# Output of a DFT surrogate

With ML-r2SCAN meta-GGA, we obtain for BaAlV2O8 (P312) a reflectance (650 nm) of 7.6 %.

Calculations on ZnGe(MoO4)3 (R3c) with ML-r2SCAN meta-GGA yield a largest longitudinal g of 147 mV m/N.